Estimates for ideal, clean interfaces

| Formula | Functional | Remark | Work of separation [J/m²] |
|---|---|---|---|
| film of 1T-PtTe2(0001) on cubic CdSe(110) | ML-r2SCAN+rVV10 | this method failed a lab check: work of separation | 0.3 |
| film of trigonal Sc2C(01-11) on cubic SrO(100) | ML-r2SCAN+rVV10 | this method failed a lab check: work of separation | 0.86 |
| film of hexagonal Be(0001) on tetragonal Bi2O2Te(103) | ML-r2SCAN+rVV10 | this method failed a lab check: work of separation | 1.6 |
| film of orthorhombic FeAl6(001) on orthorhombic GeSe(100) | ML-r2SCAN+rVV10 | this method failed a lab check: work of separation | 1.37 |
| film of kesterite Cu2ZnGeTe4(100) on cubic CdS(100) | ML-r2SCAN+rVV10 | - | 1.46 |
| film of hexagonal TaSi2(10-10) on cubic NiAl(110) | ML-r2SCAN+rVV10 | - | 2.9 |
| film of δ-Ni2Si(001) on trigonal Ge2As2Te5(0001) | ML-r2SCAN+rVV10 | this method failed a lab check: work of separation | 1.3 |
| film of monoclinic Ni3Sn4(100) on tetragonal AgAlSe2(110) | ML-r2SCAN+rVV10 | this method failed a lab check: work of separation | 1.39 |
| film of B2 TbMg(100) on double perovskite Ca3WO6(010) | ML-r2SCAN+rVV10 | this method failed a lab check: work of separation | 2.28 |
| film of cubic Fe(110) on rhombohedral Sb(0001) | ML-r2SCAN+rVV10 | - | 1.72 |
| film of monoclinic V2O5(001) on orthorhombic CaH2(001) | ML-r2SCAN+rVV10 | - | 0.88 |
| film of tetragonal AlGaAs2(100) [zincblende (110)] on trigonal La2O3(0001) | ML-r2SCAN+rVV10 | - | 0.98 |
| film of tetragonal Cs2HgO2(001) on kesterite Cu2ZnGeTe4(001) | ML-r2SCAN+rVV10 | - | 0.45 |
| film of C49 ZrSi2(021) on hexagonal Ru(10-10) | ML-r2SCAN+rVV10 | - | 4.6 |
| film of orthorhombic RuGa2(111) on cubic BaSe(100) | ML-r2SCAN+rVV10 | - | 0.74 |
| film of orthorhombic Ge2ON2(100) on cubic PbTiO3(110) | ML-r2SCAN+rVV10 | - | 2.84 |
| Pnma NiSi(011) on P63mc GaN(10-10) | ML-r2SCAN+rVV10 | this method failed a lab check: work of separation | 2.88 |
| Pm-3m HoTl(111) on P63mc BeO(0001)A | ML-r2SCAN+rVV10 | this method failed a lab check: work of separation | 2.17 |
| Fm-3m PbTe(100) on P4/nmm BiOF(001) | ML-r2SCAN+rVV10 | - | 0.38 |
| film of cubic VN(100) on orthorhombic Hf3AlN(021) | ML-r2SCAN+rVV10 | - | 3.44 |
| film of hexagonal Zr3Al3C5(0001) on cubic BaMoO3(100) | ML-r2SCAN+rVV10 | - | 2.74 |
| Cmc21 WP2(010) on R-3c AlF3(01-12) | ML-r2SCAN+rVV10 | this method failed a lab check: work of separation | 0.72 |
| film of monoclinic In2Ge2O7(111) on tetragonal BaTe2(100) | ML-r2SCAN+rVV10 | - | 0.76 |
| film of tetragonal PaAs2(001) on orthorhombic Ag2SO4(011) | ML-r2SCAN+rVV10 | this method failed a lab check: work of separation | 1.43 |